# Neural-network predictions (not first-principles results)

crystal	space group	case	theory	remark	result
In0.1875Ga0.8125As0.625Sb0.375/Al0.5Ga0.5As0.5Sb0.5 on InP(001)	-	-	ML-HSE06 with spin–orbit coupling	this method failed a lab check	barrier height for electrons going from In$_{0.1875}$Ga$_{0.8125}$As$_{0.625}$Sb$_{0.375}$ to Al$_{0.5}$Ga$_{0.5}$As$_{0.5}$Sb$_{0.5}$ 0.67 eV
KTaO$_3$/AgNbO$_3$ interface (substrate: BiInO$_3$(001))	-	-	an ML model of a dielectric-dependent hybrid with spin–orbit coupling	this method failed a lab check	barrier height for holes going from KTaO$_3$ to AgNbO$_3$ -0.62 eV
La4Be8Cr8BN9	P4/mmm	-	ML-DFT (r2SCAN)	-	bulk elastic modulus 147 GPa
glassy Nb2O5–TiO2–La2O3 (28.4 mol% Nb2O5, 50.7 mol% TiO2, 20.9 mol% La2O3)	-	-	ML-DFT (r2SCAN)	a learned potential made the glass	DC dielectric constant 25.6
ZnCeCsS$_3$	#4	-	ML-r2SCAN+D4	without LO-TO splitting	highest-frequency Γ mode without LO–TO splitting 322 cm^-1
Te$_4$Pd$_2$Pt$_5$Au$_3$	#183	-	ML-DFT (r2SCAN)	-	G 26.7 GPa
K3Pd8Hg	Cm	-	ML-DFT (r2SCAN)	-	resistivity ρ at 300 K 37.0 uOhm cm
Al$_2$Nb$_2$Ti$_2$ZrHf	#150	-	ML-DFT (r2SCAN)	-	heat of formation -0.25 eV atom⁻¹
Ce2GeI2	P-3m1	-	ML-hybrid DFT (HSE06)	-	predicted band gap 0.69 eV
pyrochlore Lu$_2$Mn$_2$O$_7$	-	neutral Mn vacancy, Mn-rich	ML-r2SCAN+U	-	E$_f$ 9.74 eV
Hg0.125Mg0.875Se/Zn0.375Mg0.625S0.4375Se0.5625 on InP(110)	-	-	ML-HSE06 with spin–orbit coupling	this method failed a lab check	barrier height for holes going from Hg$_{0.125}$Mg$_{0.875}$Se to Zn$_{0.375}$Mg$_{0.625}$S$_{0.4375}$Se$_{0.5625}$ 0.08 eV
amorphous SiNO (atomic ratio Si:N:O = 68:21:11, 2.555 g/cc)	-	-	ML-DFT (r2SCAN)	a learned potential made the glass	DC dielectric constant 13.9
amorphous Co58La22Nb20 oxide	-	-	ML-r2SCAN+rVV10	a learned potential made the glass	formation energy E$_f$ -2.56 eV atom⁻¹
K2CdSiSe4	Pca21	temperature: 300	ML-r2SCAN+rVV10	-	r2SCAN-BTE orientationally averaged lattice thermal conductivity at 300 K in the isotopically pure limit 0.48 W/(m K)
amorphous GeSbSe (atomic ratio Ge:Sb:Se = 24:31:45)	-	-	ML-r2SCAN+rVV10	a learned potential made the glass	Young's modulus E 25.8 GPa
HfNi$_2$O$_4$	#13	-	ML-r2SCAN+U and HSE06	-	high-frequency dielectric constant ε$_∞$ 4.29
HgTb	#221	single Hg ↔ Tb site swap, charge: 0	ML-DFT (r2SCAN)	-	antisite pair formation energy (nearby sites) 1.92 eV
HfCs$_4$S$_4$	#121	(101) facet	ML-r2SCAN+rVV10	-	ionization potential 3.79 eV
AgCo$_3$Al$_3$Y$_{12}$	#6	-	ML-DFT-PBEsol	-	G 25.8 GPa
Nb3Sn on diamond(001)	-	-	ML-r2SCAN with HSE06 band edges	this method failed a lab check	n-SBH 3.90 eV
CuGaV$_2$AlMn$_4$	#187	-	ML-DFT (r2SCAN)	-	Drude plasma frequency 2.73 eV
Sr3HfO5	I4/mcm	temperature: 300	ML-DFT (r2SCAN)	-	r2SCAN-BTE orientationally averaged lattice thermal conductivity at 300 K in the isotopically pure limit 1.79 W/(m K)
Cu$_2$Be$_3$PbO$_7$	#186	neutral O vacancy, O-rich	ML-DFT (r2SCAN)	-	E$_f$ 2.11 eV
WRu$_2$Ni$_2$Gd$_4$O$_{14}$	#63	-	ML-r2SCAN+U	-	G 78 GPa